Machine-learning estimates, not calculations

Calculations on the Se_N–F_i pair in GaN with ML-DFT-HSE06 yield a pair binding energy ((Se_N-F_i) (q = +2) formed from Se_N (q = +1) + F_i (q = +1), positive if bound) of -0.33 eV. Calculations on interstitial Cl next to interstitial N in diamond-cubic Ge (Fd-3m) with estimated DFT-HSE06 (remark: shallow levels aren't counted) yield a (0/+2) CTL above the VBM of 0.03 eV. Calculations on gold-vacancy-assisted migration of gold-site molybdenum in Au with ML-predicted DFT-r2SCAN yield a migration barrier of 1.04 eV. Calculations on ruthenium hopping between interstitial positions in GaSb (charge state +2) with ML-estimated DFT-HSE06 yield a migration barrier of 1.1 eV. Calculations on In on B's site next to Y on B's site in BN (F-43m) with ML-estimated DFT-HSE06 (remark: shallow levels aren't counted) yield a donor ionization energy (0/+1) of 4.93 eV. Calculations on the Cl_O–Se_O pair in rutile SnO2 (P4_2/mnm, No. 136) with ML-predicted DFT-HSE06 (remark: shallow levels aren't counted) yield a (+3/+5) CTL above the VBM of 0.23 eV. Calculations on Ta on Hf's site next to W on Hf's site in monoclinic HfO2 (P21/c) with estimated DFT-HSE06 (remark: shallow levels aren't counted) yield a (+2/+3) CTL above the VBM of 2.63 eV. Calculations on the C_Mg–F_O pair in MgO with ML-estimated DFT-HSE06 yield a pair binding energy ((C_Mg-F_O) (q = -3) formed from C_Mg (q = -3) + F_O (q = +1) + e⁻, positive if bound) of 2.44 eV. With estimated DFT-HSE06, we obtain for tin hopping between interstitial positions in 3C-SiC (charge state +1) a migration barrier of 3.34 eV. Calculations on Al on Ga's site next to interstitial Cl in β-Ga2O3 (C2/m) with ML-predicted DFT-HSE06 (remark: shallow levels aren't counted) yield an acceptor ionization energy (-1/0) of 3.57 eV. With ML-estimated DFT-r2SCAN, we obtain for nitrogen hopping between interstitial positions in hcp Co a migration barrier of 1.16 eV. With ML-estimated DFT-HSE06, we obtain for the C_O–Lu_Ge pair in argutite (GeO2) a pair binding energy ((C_O-Lu_Ge) (q = +1) formed from C_O (q = +2) + Lu_Ge (q = -1), positive if bound) of 1.36 eV. Calculations on sulfur hopping between interstitial positions in wurtzite BeO (charge state 0) with ML-DFT-HSE06 yield a migration barrier of 1.57 eV. Calculations on the Ca_Al–Cd_Al pair in α-Al2O3 (R-3c, No. 167) with ML-estimated DFT-HSE06 (remark: shallow levels aren't counted) yield a (-2/-1) CTL above the VBM of 1.83 eV. With ML-DFT-HSE06, we obtain for interstitial C next to interstitial Mn in diamond cubic Si (Fd-3m) a pair binding energy (p-type limit, EF = Ev, positive if bound) of 1.4 eV. With ML-predicted DFT-HSE06, we obtain for the C_P–In_Ga pair in GaP a pair binding energy (neutral defects, positive if bound) of 0.09 eV. Calculations on the La_Ti–Lu_Ti pair in rutile (TiO2) with estimated DFT-HSE06 (remark: shallow levels aren't counted) yield a (-2/0) CTL above the VBM of 0.61 eV. With ML-predicted DFT-HSE06, we obtain for the O_Si–P_Ge pair in zinc-blende SiGe (compositionally ordered alloy) a pair binding energy ((O_Si-P_Ge) (q = +1) formed from O_Si (q = 0) + P_Ge (q = +1), positive if bound) of 0.98 eV. With ML-estimated DFT-HSE06, we obtain for the La_Hf–Sc_Hf pair in ZrHfO4 (Pc, No. 7) (compositionally ordered alloy) (remark: shallow levels aren't counted) a donor ionization energy (0/+1) of 4.92 eV. Calculations on the Se_Te–Li_i pair in CdTe with ML-predicted DFT-HSE06 yield a pair binding energy ((Se_Te-Li_i) (q = +1) formed from Se_Te (q = 0) + Li_i (q = +1), positive if bound) of 0.04 eV. Calculations on the B_Zr–Na_i pair in m-ZrO2 with surrogate DFT-HSE06 yield a pair binding energy (n-type limit, EF = Ec, positive if bound) of 1.67 eV. Calculations on arsenic hopping between interstitial positions in ZnSe (charge state -1) with ML-estimated DFT-r2SCAN yield a migration barrier of 0.79 eV. With ML-DFT-HSE06, we obtain for the F_O–N_O pair in cubic Sc2O3 (remark: shallow levels aren't counted) a (0/+1) CTL above the VBM of 1.85 eV. With ML-estimated DFT-r2SCAN, we obtain for hafnium hopping between interstitial positions in bixbyite Y2O3 (charge state +2) a migration barrier of 2.06 eV. Calculations on the W_In–Cl_i pair in bixbyite In2O3 (Ia-3, No. 206) with estimated DFT-HSE06 yield a pair binding energy ((W_In-Cl_i) (q = +3) formed from W_In (q = +3) + Cl_i (q = +1) + e⁻, positive if bound) of -0.51 eV. Calculations on the H_i–N_i pair in C (Fd-3m, No. 227) with ML-estimated DFT-HSE06 (remark: shallow levels aren't counted) yield a (0/+1) CTL above the VBM of 0.68 eV. With ML-estimated DFT-HSE06, we obtain for the Nb_Cu–Te_O pair in Cu2O (Pn-3m, No. 224) a pair binding energy ((Nb_Cu-Te_O) (q = 0) formed from Nb_Cu (q = 0) + Te_O (q = 0), positive if bound) of 0.39 eV. With surrogate DFT-HSE06, we obtain for a calcium-on-zinc substitution paired with the vanadium interstitial in ZnO (remark: shallow levels aren't counted) a (+1/+2) CTL above the VBM of 1.93 eV. Calculations on the Si_In–Cu_i pair in CuAu-I ordered GaInAs2 (P-4m2, No. 115) (compositionally ordered alloy) with ML-estimated DFT-HSE06 yield a pair binding energy (neutral defects, positive if bound) of -0.26 eV. Calculations on the Cl_As–V_As pair in AlAs with surrogate DFT-HSE06 yield a pair binding energy (neutral defects, positive if bound) of 1.31 eV. With ML-predicted DFT-HSE06, we obtain for the As_In–V_In pair in InP a pair binding energy (EF = Ev + Eg/2, positive if bound) of 1.47 eV. Calculations on silver hopping between interstitial positions in zircon-type HfSiO4 (charge state +2) with surrogate DFT-HSE06 yield a migration barrier of 0.32 eV.